Properties predicted by machine learning for possibly hypothetical materials

formula  functional  remark  static relative permittivity
amorphous Pb85Ti15 oxide  ML-DFT (r2SCAN)  a learned potential made the glass  20.6
melt-quenched amorphous silicon niobium oxynitride (Nb/(Si+Nb) = 0.26, N/(N+O) = 0.18)  ML-DFT (r2SCAN)  a learned potential made the glass  7.25
melt-quenched amorphous La0.69Zr0.22Al0.09O1.61  ML-DFT (r2SCAN)  a learned potential made the glass  24.6
melt-quenched amorphous Co0.54Si0.39N0.07 (ρ = 2.334 g/cm³)  ML-DFT (r2SCAN)  a learned potential made the glass  16.4
melt-quenched amorphous silicon magnesium oxynitride (Mg/(Si+Mg) = 0.06, N/(N+O) = 0.14)  ML-DFT (r2SCAN)  a learned potential made the glass  4.70
melt-quenched amorphous Te0.92Sb0.08  ML-DFT (r2SCAN)  a learned potential made the glass  41.8
melt-quenched amorphous boron-carbon-hydrogen (18 at.% B, 74 at.% C and 8 at.% H, ρ = 2.823 g/cm³)  ML-DFT (r2SCAN)  a learned potential made the glass  12.8
melt-quenched amorphous lanthanum oxynitride (N/(N+O) = 0.18)  ML-DFT (r2SCAN)  a learned potential made the glass  27.3
melt-quenched amorphous Lu0.7La0.2Sc0.1O1.5  ML-DFT (r2SCAN)  a learned potential made the glass  17.8
amorphous Zn45In32Sn23 oxide  ML-DFT (r2SCAN)  a learned potential made the glass  15.0
melt-quenched amorphous silicon hafnium oxynitride (Hf/(Si+Hf) = 0.4, N/(N+O) = 0.19)  ML-DFT (r2SCAN)  a learned potential made the glass  9.5
melt-quenched amorphous Ta0.61Ti0.26Ge0.13O2.3  ML-DFT (r2SCAN)  a learned potential made the glass  18.5
melt-quenched amorphous Zn0.41Sn0.3In0.29Ox  ML-DFT (r2SCAN)  a learned potential made the glass  15.1
melt-quenched amorphous calcium yttrium oxynitride (Y/(Ca+Y) = 0.33, N/(N+O) = 0.15)  ML-DFT (r2SCAN)  a learned potential made the glass  16.5
melt-quenched amorphous silicon aluminum boron oxynitride (Al/(Si+Al+B) = 0.17, B/(Si+Al+B) = 0.17, N/(N+O) = 0.24)  ML-DFT (r2SCAN)  a learned potential made the glass  5.16
melt-quenched amorphous S0.52Sb0.48  ML-DFT (r2SCAN)  a learned potential made the glass  21.1